LaY3S6 in No. 150 by ML-DFT (r2SCAN) → hole effective mass along the c axis 0.62 m_e
C12H11BrN2O8 in C2/c by ML-r2SCAN+rVV10 shifted to the HSE06 gap → long-wavelength limit of the optical refractive index n∞ 1.74
K2GeCl6 in No. 162 by ML-r2SCAN+rVV10 → atomic volume 26.5 Å^3/atom
ZrCoF6 in No. 5 by ML-r2SCAN+U shifted to the HSE06 gap → direct optical absorption coefficient α at λ = 589 nm 0.0 per μm
C16H14N2OSe in No. 4 by ML-r2SCAN+SOC → spin-orbit-induced spin splitting in the valence band 0.09 meV
FrRbCu2Bi2 in No. 146 by ML-DD-r2SCANH with spin-orbit coupling → bandgap difference (lowest direct − fundamental, DD-r2SCANH) 0.061 eV
Ra2Pb2YCu3Se8 in No. 17 by ML-DFT (r2SCAN) → estimated electronic band gap Eg with SOC included 0.70 eV
RbNbGe2Mo2S8 in No. 12 by ML-hybrid DFT (HSE06) → estimated electronic band gap Eg with SOC included 1.24 eV
K2LiAlH6 in No. 164 by ML-r2SCAN shifted to the HSE06 gap → maximum theoretical PV efficiency for a 0.5-micrometer-thick absorber (direct absorption only) 0.0 %
Pm-3m ScRh3(110)/I4/mmm Rb2HgO2(001), fit 2 by ML-r2SCAN+rVV10 → shortest interatomic distance across the interface 2.02 Å
BiWO4 in No. 5 by ML-DFT (r2SCAN) → highest shear-mode piezoelectric charge coefficient 96 pC/N
Sr7Ge8As2S19 in Pmmn by ML-r2SCAN+rVV10 → estimated electronic band gap Eg with SOC included 1.89 eV
K2CeScSe4 in P2/m by ML-r2SCAN+rVV10 → atomic volume 28.1 Å^3/atom
Sc2SiIrGa4 in Amm2 by ML-DFT (r2SCAN) → reflectance (λ = 550 nm) 51.9 %
K2PtBr4 (potassium bromoplatinite) in No. 123 by ML-r2SCAN+rVV10 → estimated electronic band gap Eg with SOC included 1.47 eV
RbTl18HgI3Cl18 in P32 by ML-r2SCAN+rVV10 shifted to the HSE06 gap → index of refraction at 589 nm 2.28
ZnF2 (zinc(II) fluoride) in No. 164 by ML-hybrid DFT (HSE06) → estimated electronic band gap Eg with SOC included 6.38 eV
MgCrCo2Mo in No. 123 by ML-DFT (r2SCAN) → phonon free energy Fph(200 K) 23.3 meV per atom
Th5Sc6GeAuSe9 in No. 12 by ML-DFT (r2SCAN) → interband imaginary permittivity ε″ at 0.5 eV 61
FeRuPdGe in F-43m by ML-DFT (r2SCAN) → elastic stiffness constant C11 225 GPa
YPt4Ge2 in P42/mnm by ML-DFT (r2SCAN) → width of the photon-energy range with hyperbolic dispersion 0.000 eV
RbBe2(BO3)F2 in R32, at 300 K by ML-DFT (r2SCAN) → volumetric heat capacity at constant volume 2.04 MJ/(m³ K)
La2Au2Sb in Pm by ML-DFT (r2SCAN) → DOS(EF) 0.557 per eV per atom
K4Pu4Mn7RuO24 in No. 14 by ML-DFT (r2SCAN) → E(next same-spin CB) − E(lowest CB) 0.03 eV